Crystal & Theory & Remark & Work of separation W_sep [J m⁻²] \\
\hline
Co(0001)/SrHfO₃(001) (orthorhombic perovskite type) stack & ML-r2SCAN+rVV10 & this method failed a lab check & 1.51 \\